Compound  Space group  Case  Theory  Remark  Result
Cs2Re2MoI6Br2  C2/m  -  ML-HSE06  -  predicted band gap 2.19 eV
KH2PSe4  Fdd2  -  ML-r2SCAN  -  electronic permittivity 4.26
Si0.21875Ge0.78125/Si0.46875Ge0.53125 on Si0.5Ge0.5(001)  -  -  ML-HSE06 + spin-orbit coupling  this method failed a lab check  hole barrier from the first layer into the second 0.26 eV
CuPd(110) on a dinickel silicide (100) substrate  -  -  ML-r2SCAN+rVV10  this method failed a lab check  work of separation 3.48 J/m²
Ca2NF  I4_1/amd  (100)-oriented surface, from the bulk band edges  ML-r2SCAN  -  ionization potential 2.94 eV
GaAs3S9  C2/c  -  ML-r2SCAN+U and HSE06  -  static permittivity 7.5
Ga(010) on PbO(001) (litharge structure)  -  -  ML-r2SCAN+rVV10 with HSE06 band edges  -  electron barrier 1.09 eV
K4TiPbCl12  P-3m1  -  ML-r2SCAN  -  bulk modulus 14.6 GPa
HgNbO3  P-4c2  -  ML-r2SCAN  -  mean lattice thermal conductivity with one isotope of each element at 300 K by the Boltzmann equation in r2SCAN 1.59 W/(m K)
Tl2Ca2(CO3)3  I2_13  -  ML-HSE06  -  electronic permittivity 2.99
Ag3In3SiSe8  Pca2_1  (010)-oriented surface, from the bulk band edges  ML-r2SCAN+rVV10  -  ionization potential 5.75 eV
Er2TiS5  I4/mmm  -  ML-r2SCAN+rVV10  4f levels left out  predicted band gap 0.00 eV
V4CP2N  Cmmm  neutral Vac(N), under nitrogen-rich conditions  ML-r2SCAN  -  defect formation energy 2.15 eV
BL Ga2Te5  -  -  ML-r2SCAN+rVV10  this method failed a lab check  work of separation 0.280 J/m²
CaBeS2  Imm2  -  ML-r2SCAN  -  static permittivity 11.5
Mg2ZnN2  I4/m  -  ML-r2SCAN  without LO-TO splitting  top optical phonon 696 cm⁻¹
Ga6MoO12  R-3  -  ML-HSE06  -  predicted band gap 3.70 eV
KHo(CO3)2  C2/c  Ho(K)  ML-r2SCAN with HSE06 band edges  further charges may be stable; 4f levels left out  transition level above valence band (+1/0) 4.66 eV
KLi3ThO4  Pnma  -  ML-r2SCAN+rVV10  -  mean lattice thermal conductivity with one isotope of each element at 300 K by the Boltzmann equation in r2SCAN 2.81 W/(m K)
BaSnP2  C2/c  (111) surface  ML-r2SCAN+rVV10  -  surface energy 0.62 J/m²
PbGa2S4  Fddd  neutral S vacancy, S-rich  ML-r2SCAN+D4  -  defect formation energy 2.75 eV
silica(001) [P4_12_12] covered by barium sulfide (100) [Fm-3m]  -  -  ML-r2SCAN+rVV10 with HSE06 band edges  -  valence offset (film less substrate) 2.86 eV
MnO(SeO3)  Pc  -  ML-DD-r2SCANH with spin-orbit coupling  -  predicted band gap 3.40 eV
Cs3Sr2US6  C2/m  -  ML-r2SCAN+rVV10  -  energy of formation -1.95 eV per atom
AlCd2MoPO11  I-4m2  -  ML-r2SCAN  -  predicted band gap 3.15 eV
glassy Ge₉Sb₃Te₇₇Se₁₁  -  -  ML-HSE06  a learned potential made the glass  predicted gap without tail states 1.25 eV
amorphous Zr0.35Hf0.24Sr0.21Nb0.2O1.89  -  -  ML-r2SCAN  a learned potential made the glass  static dielectric constant 19.2
In0.75Al0.1875Ga0.0625As/In0.8125Al0.1875As on In0.4375Ga0.5625As(001)  -  -  ML-HSE06 + spin-orbit coupling  this method failed a lab check  electron barrier from the first layer into the second 0.00 eV
amorphous hafnium oxide with a crystalline Sr3Nb metal gate  -  -  ML-r2SCAN  a learned potential made the glass  unrelaxed work of separation 2.94 J/m²
NaBeAsO4  R3  -  ML-r2SCAN  -  hole mass 7.6 m_e
amorphous Ga92P8 oxide  -  -  ML-r2SCAN+rVV10  a learned potential made the glass  formation energy -2.05 eV/atom
barium calcium tungstate (112) [I4/m] with a lanthanum tristannide (110) [Pm-3m] overlayer, fit 3  -  -  ML-r2SCAN+rVV10 with HSE06 band edges  this method failed a lab check  electron barrier 0.35 eV